Hf1 Ir1 La1 Si7 (#109)
functional: ML-DFT-r2SCAN
vibrational free energy at 100 K: 42.1 meV per atom

Mn$_{11}$Ni$_{21}$ (P4/mmm)
functional: ML-DFT-r2SCAN
vibrational free energy at 100 K: 36.9 meV per atom

Na$_{14}$Mn$_{2}$O$_{9}$ (P-3)
functional: ML-r2SCAN+U
vibrational free energy at 100 K: 45.2 meV per atom

LiFeSiO$_{4}$ (Pnma)
functional: ML-r2SCAN+U
vibrational free energy at 100 K: 82.3 meV per atom

LaTiO$_{6}$ (Pm)
functional: ML-r2SCAN+rVV10
vibrational free energy at 100 K: 62.4 meV per atom

CsSn$_{4}$B$_{6}$Cl$_{6}$O$_{9}$F$_{3}$ (P31m)
functional: ML-r2SCAN+rVV10
vibrational free energy at 100 K: 78.1 meV per atom

Bi$_{2}$MnScO$_{6}$ (P-1)
functional: ML-DFT-r2SCAN
vibrational free energy at 100 K: 53.4 meV per atom

sodium phosphide (Pmmn)
functional: ML-DFT-r2SCAN
vibrational free energy at 100 K: 24.6 meV per atom